# Predictions of a model fitted to DFT for possibly hypothetical materials

We ran ML-r2SCAN+rVV10 on monoclinic C40H26K2O8 [C2/c, monoclinic] and found that its hole mass is 10.2 m₀.

When tetragonal C14H16N2S [P-4, tetragonal] is calculated with ML-r2SCAN+rVV10, the hole mass is 9.9 m₀.

When NiFePuO6 [P-31c] is calculated with ML-r2SCAN+U, the hole mass is 4.4 m₀.

We ran ML-r2SCAN+rVV10 on triclinic C8H16I5NbS2 [P-1, triclinic] and found that its hole mass is 4.5 m₀.

When tetragonal Sr2CoF6 [I4/mmm, tetragonal] is calculated with ML-r2SCAN+U, the hole mass is 24.6 m₀.

When GdBi3O4Br4 [P4mm] is calculated with ML-r2SCAN, the hole mass is 1.64 m₀.

When Ba3Zn2O5 [P-1] is calculated with ML-r2SCAN, the hole mass is 5.1 m₀.

When orthorhombic Dy(SeO3)F [Pnma, orthorhombic] is calculated with ML-r2SCAN, the hole mass is 3.4 m₀.

We ran ML-r2SCAN on cubic TiMnPdAl [F-43m, cubic] and found that its hole mass is 0.75 m₀.

When triclinic ZrSn15C2O24 [P-1, triclinic] is calculated with ML-r2SCAN+rVV10, the hole mass is 3.11 m₀.

When tetragonal Ba2BiTaO6 [P-42m, tetragonal] is calculated with ML-r2SCAN, the hole mass is 0.36 m₀.

When cubic CsRbTe [F-43m, cubic] is calculated with ML-r2SCAN+rVV10, the hole mass is 3.5 m₀.

We ran ML-r2SCAN+U on rhombohedral Gd3CuO6 [R-3, rhombohedral] and found that its hole mass is 4.6 m₀.

We ran ML-r2SCAN on monoclinic C11H14O3S2 [P21, monoclinic] and found that its hole mass is 10.0 m₀.

We ran ML-r2SCAN+rVV10 on triclinic NH4In8(PH4)I10 [P1, triclinic] and found that its hole mass is 1.30 m₀.

We ran ML-r2SCAN on tetragonal BaRa2Sr3Mg3Te3O18 [P4bm, tetragonal] and found that its hole mass is 1.90 m₀.

We ran ML-r2SCAN on tetragonal Ba3SnO5 [P4/mmm, tetragonal] and found that its hole mass is 1.56 m₀.

We ran ML-r2SCAN+rVV10 on tetragonal CsSb4F13 [I4/m, tetragonal] and found that its hole mass is 6.5 m₀.

We ran ML-r2SCAN+rVV10 on monoclinic Rb2Li2CaBr6 [C2, monoclinic] and found that its hole mass is 2.91 m₀.

We ran ML-r2SCAN on monoclinic Li4Ge9O20 [C2, monoclinic] and found that its hole mass is 9.6 m₀.

When tetragonal SeAl2O4 [I41/a, tetragonal] is calculated with ML-r2SCAN, the hole mass is 4.0 m₀.

When hexagonal La2AgPO2 [P63/mmc, hexagonal] is calculated with ML-r2SCAN, the hole mass is 0.45 m₀.

We ran ML-r2SCAN on hexagonal Na3InGe2O7 [P63, hexagonal] and found that its hole mass is 9.2 m₀.

When triclinic C8H12N6O3 [P-1, triclinic] is calculated with ML-r2SCAN+rVV10, the hole mass is 8.3 m₀.

We ran an ML model of a calculation of effective masses (r2SCAN on HSE06's structure, without spin-orbit coupling) on Sc2S2Se [Cc] and found that its average effective mass of holes is 0.57 m₀.

We ran ML-r2SCAN on LiBaLaO3 [Cmcm] and found that its hole mass is 2.61 m₀.

When cubic Rb2Tl3SCl9 [Fm-3m, cubic] is calculated with ML-r2SCAN+rVV10, the hole mass is 0.96 m₀.

When monoclinic Ca2SnGeS4 [Cm, monoclinic] is calculated with ML-r2SCAN, the hole mass is 0.292 m₀.

When B18H18Cu3F18Na2O6 [P-1] is calculated with ML-r2SCAN+rVV10, the hole mass is 11.1 m₀.

When trigonal Bi2Pb2S5 [P-3m1, trigonal] is calculated with ML-r2SCAN+rVV10, the hole mass is 0.58 m₀.

We ran ML-r2SCAN+rVV10 on tetragonal CsLi2CuO2 [I4/mmm, tetragonal] and found that its hole mass is 3.18 m₀.

We ran ML-r2SCAN on orthorhombic dirhodium trisulfide [Pbcn, orthorhombic] and found that its hole mass is 0.75 m₀.